| Compound | Theory | Remark | ρ [g/cc] |
|---|---|---|---|
| amorphous Ti₀.₄₉Zr₀.₄₂Ta₀.₀₉O₂.₀₄₅ | ML-r²SCAN+rVV10 | a learned potential made the glass | 5.09 |